Surrogate-model predictions

| compound | theory | remark | result |
|---|---|---|---|
| tetragonal AgTaF6 (001)/rhombohedral BaGeF6 (10-10) stack | ML-estimated r²SCAN+rVV10 | - | work of interfacial separation 0.32 J/m^2 |
| cubic K2O (111)/cubic AlAs (111)B stack | ML-estimated r²SCAN+rVV10 | - | work of interfacial separation 1.68 J/m^2 |
| I41md NbP(001) on Fm-3m NaBr(100) | ML-estimated r²SCAN+rVV10 | this method failed a lab check: work of separation | work of interfacial separation 0.66 J/m^2 |
| Ce(111) on LaScO3(001) (orthorhombic perovskite structure) | ML-estimated r²SCAN+rVV10 | this method failed a lab check: a work of adhesion's change between two substrates | work of separation (WoS) 1.71 J/m^2 |